Surrogate-model predictions

We ran ML-predicted r²SCAN+rVV10 on a HfRu(110)/Cu2CdSnTe4(001) junction (remark: this method failed a lab check: work of separation) and found that its work of separation is 2.1 J/m².

We ran ML-predicted r²SCAN+rVV10 on Sc(0001) in contact with WSi2(101) (remark: this method has passed no lab check, and failed one on pairs that react) and found that its work of separation is 3.93 J/m².

We ran ML-predicted r²SCAN+rVV10 on a Cs2S3(010)/BaWO4(112) junction and found that its work of separation is 0.51 J/m².

When Ce(001) in contact with TiN(001) is calculated with ML-predicted r²SCAN+rVV10 (remark: this method has passed no lab check, and failed one on pairs that react), the work of separation is 2.16 J/m².

We ran ML-predicted r²SCAN+rVV10 on a SiGe(110)/CaTiO3(100) junction and found that its work of separation is 1.83 J/m².

When a Cu2CdSiTe4(001)/GdInO3(10-10) junction is calculated with ML-predicted r²SCAN+rVV10, the work of separation is 0.71 J/m².

When R3c Ag3AsSe3(11-20) on I4/mmm Sr4As2O(110) is calculated with ML-predicted r²SCAN+rVV10, the work of separation is 1.41 J/m².

We ran ML-predicted r²SCAN+rVV10 on Pt(111) in contact with OsB2(210) (remark: this method has passed no lab check, and failed one on pairs that react) and found that its work of separation is 3.92 J/m².

When Cmcm Zr3AlN(001) on P-3m1 CaMg2As2(10-11) is calculated with ML-predicted r²SCAN+rVV10 (remark: this method failed a lab check: work of separation), the work of separation is 1.39 J/m².

When an Ag3Sn(021)/TiTc(110) junction is calculated with ML-predicted r²SCAN+rVV10, the work of separation is 2.95 J/m².

We ran ML-predicted r²SCAN+rVV10 on an Ag(100)/Sr2NBr(0001) junction (remark: this method failed a lab check: work of separation) and found that its work of separation is 0.43 J/m².

When a Ba2ZnAs2(010)/CuNbO3(110) junction is calculated with ML-predicted r²SCAN+rVV10, the work of separation is 1.02 J/m².